Machine-learning estimates, not calculations

calcium ferrite-type SrIn2O4(001) covered by hexagonal Nb3S4(10-10) | ML-estimated r2SCAN+rVV10 (remark: this method failed a lab check: work of separation) | work of separation: 2.1 J/m²
cubic NaF(100) covered by orthorhombic GeF2(011) | ML-estimated r2SCAN+rVV10 | work of separation: 0.39 J/m²
α-CaF2(111) covered by scheelite-type CaWO4(112) | ML-estimated r2SCAN+rVV10 | work of separation: 0.93 J/m²
Pnma Ca3SiO(001) on F-43m BeTe(110) | ML-estimated r2SCAN+rVV10 | work of separation: 1.1 J/m²
Be(0001) on Sc-ended ScB2(11−21) (aluminium diboride structure) | ML-estimated r2SCAN+rVV10 (remark: this method has passed no lab check, and failed one on pairs that react) | work of separation: 1.9 J/m²
TiSi2(001) (Cmcm) covered by tetragonal NbTe4(100) | ML-estimated r2SCAN+rVV10 | work of separation: 0.8 J/m²
hexagonal Co(0001) covered by rock-salt NbN(100) | ML-estimated r2SCAN+rVV10 | work of separation: 2.88 J/m²
Cmcm Sr2Ta2O7(010) on Pnma LaFeO3(100) | ML-estimated r2SCAN+rVV10 | work of separation: 1.2 J/m²
P6/mmm YSi2(10-11) on Fm-3m Cs2GeF6(111) | ML-estimated r2SCAN+rVV10 (remark: this method failed a lab check: work of separation) | work of separation: 0.26 J/m²
Fm-3m Cu(100) on F-43m YNiSb(110) | ML-estimated r2SCAN+rVV10 (remark: this method failed a lab check: work of separation) | work of separation: 2.44 J/m²
trigonal TiTe2(0001) covered by orthorhombic NiGe(101) | ML-estimated r2SCAN+rVV10 | work of separation: 1 J/m²
rhombohedral KYS2(0001) covered by cubic K2SnCl6(110) | ML-estimated r2SCAN+rVV10 | work of separation: 0.25 J/m²
C2/m TaAs2(10-1) on Pm-3m TmTl(111) | ML-estimated r2SCAN+rVV10 | work of separation: 2.27 J/m²
orthorhombic perovskite NaMgF3(001) covered by monoclinic Cu6Sn5(001) | ML-estimated r2SCAN+rVV10 (remark: this method failed a lab check: work of separation) | work of separation: 0.47 J/m²
tetragonal Pb2ZrTiO6(110) [perovskite (100)] covered by face-centered cubic Al(110) | ML-estimated r2SCAN+rVV10 (remark: this method failed a lab check: work of separation) | work of separation: 1.55 J/m²
orthorhombic GdScO3(100) covered by cubic GaP(110) | ML-estimated r2SCAN+rVV10 | work of separation: 1.52 J/m²
pyroxene-type BiGaO3(001) covered by tetragonal BaO2(001) | ML-estimated r2SCAN+rVV10 | work of separation: 0.64 J/m²
orthorhombic Y4C5(010) covered by orthorhombic ZrSi(010) | ML-estimated r2SCAN+rVV10 | work of separation: 2.35 J/m²
cubic ZrIr3(110) covered by cubic Nb3Al2C(110) | ML-estimated r2SCAN+rVV10 | work of separation: 5.18 J/m²
cubic HoTl(100) covered by cubic CoGa(110) | ML-estimated r2SCAN+rVV10 | work of separation: 3.01 J/m²
B3 AlSb(110) covered by orthorhombic Sc2S3(001) | ML-estimated r2SCAN+rVV10 | work of separation: 0.59 J/m²
rhombohedral LaAlO3(10-14) covered by rhombohedral NdAlO3(10-14) | ML-estimated r2SCAN+rVV10 | work of separation: 3.68 J/m²
Hf(0001) on top of scheelite-type CaWO4(001) | ML-estimated r2SCAN+rVV10 (remark: this method failed a lab check: a work of adhesion's change between two substrates) | work of separation: 2.16 J/m²
fcc Cu(110) covered by orthorhombic TiGe2(010) | ML-estimated r2SCAN+rVV10 | work of separation: 2.57 J/m²
trigonal Rb2PtC2(10-10) covered by orthorhombic Ru5Si3(010) | ML-estimated r2SCAN+rVV10 (remark: this method failed a lab check: work of separation) | work of separation: 0.75 J/m²
cubic RhSi(111) covered by hexagonal BaAg5(0001) | ML-estimated r2SCAN+rVV10 | work of separation: 2.3 J/m²
D8m W5Si3(100) covered by hexagonal Nb3S4(10-10) | ML-estimated r2SCAN+rVV10 | work of separation: 2.12 J/m²
cubic TmMg(100) covered by hexagonal Hf(10-11) | ML-estimated r2SCAN+rVV10 | work of separation: 2.67 J/m²
P63/mmc C(0001) on Pnma SnSe(100) | ML-estimated r2SCAN+rVV10 (remark: this method failed a lab check: work of separation) | work of separation: 0.28 J/m²
P42/mnm V8N(110) on P63mc InN(10-10) | ML-estimated r2SCAN+rVV10 (remark: this method failed a lab check: work of separation) | work of separation: 3.47 J/m²
trigonal SiO2(10-10) covered by hexagonal Ta4AlC3(0001) | ML-estimated r2SCAN+rVV10 (remark: this method failed a lab check: work of separation) | work of separation: 3.31 J/m²
face-centered cubic Au(110) covered by hexagonal Ti(0001) | ML-estimated r2SCAN+rVV10 | work of separation: 4.06 J/m²